Surrogate-model predictions

sinoite (Si2N2O), Y_Si-H_i complex by estimated HSE06 (remark: shallow levels aren't counted) -> transition level above valence band (0/-2) 4.87 eV
rhombohedral LaAlO3 in R-3c, N on O's site next to Nb on La's site by estimated HSE06 (remark: shallow levels aren't counted) -> transition level above valence band (+2/+1) 1.33 eV